Machine-learning estimates, not calculations

Within estimated DFT (r2SCAN), interstitial Ru diffusion in θ-Al2O3 (+2 charge state) is found to have a migration barrier of 1.25 eV. Within ML-predicted DFT (r2SCAN), N migration by the interstitial mechanism in SnO in P4/nmm (tetragonal, charge +1) is found to have a migration barrier of 1.2 eV. Within ML-hybrid DFT (HSE06), interstitial Ge diffusion in zinc-blende ZnTe (+2 charge state) is found to have a migration barrier of 0.97 eV. Within ML-predicted DFT (r2SCAN), Mo migration by the vacancy mechanism in AlN in P63mc (wurtzite, on Al's site, paired with a vacancy of Al, charge 0) is found to have a migration barrier of 3.01 eV. Within surrogate DFT (r2SCAN), interstitial vanadium diffusion in bixbyite Y2O3 (+1 charge state) is found to have a migration barrier of 1.75 eV. Interstitial In diffusion in rhombohedral AlLaO3 (+3 charge state) was studied in surrogate hybrid DFT (HSE06), where its migration barrier equals 1.33 eV. Within estimated hybrid DFT (HSE06), interstitial Zr diffusion in zinc-blende CdTe (+4 charge state) is found to have a migration barrier of 1.55 eV. Within surrogate DFT (r2SCAN), interstitial As diffusion in rhombohedral YOF (-1 charge state) is found to have a migration barrier of 1.19 eV.